Estimates from a network trained on simulations for real and hypothetical materials.

The (111) surface of Sc2ZnSe4 (Fd-3m) (from the bulk band edges) was studied in ML-r2SCAN+rVV10, where its VBM depth below vacuum equals 4.8 eV.
The (001) face of Mg₂AgBS₄ (I4̄2m, #121) (from the bulk band edges) was studied in ML-hybrid DFT (HSE06), where its VBM depth below vacuum equals 7.4 eV.
The (101̄1) face of Lu₂Se₂S (R3̄m, #166) (from the bulk band edges) was studied in ML-hybrid DFT (HSE06), where its VBM depth below vacuum equals 6.2 eV.
Within ML-r2SCAN+U, the (111) face of V₄RaO₁₀ (I4/mcm, #140) (from the bulk band edges) is found to have a VBM depth below vacuum of 6.0 eV.
The (011) face of CaAs₂O₆ (P2₁/c, #14) (from the bulk band edges) was studied in ML-DFT (r2SCAN), where its VBM depth below vacuum equals 8.1 eV.
The (010) surface of Ca2MoO4 (Pbca) (from the bulk band edges) was studied in ML-hybrid DFT (HSE06), where its VBM depth below vacuum equals 4.3 eV.
The (11-20) surface of NiCr2GeO6 (R3) (from the bulk band edges) was studied in ML-DFT (r2SCAN), where its VBM depth below vacuum equals 6.7 eV.
The (001) surface of Y2Te4O11 (C2/c) (from the bulk band edges) was studied in ML-hybrid DFT (HSE06), where its VBM depth below vacuum equals 6.2 eV.